Estimates for ideal, clean interfaces

We ran estimated r²SCAN+rVV10 on La (001)/ruthenium diboride-structured OsB2 (210) (remark: this method has passed no lab check, and failed one on pairs that react) and found that its ideal work of separation (W_sep) is 3.17 J/m2.
When P-3m1 CaZn2P2(0001) on I4/mcm AgAuF4(112) is calculated with estimated r²SCAN+rVV10, the separation work is 0.82 J/m2.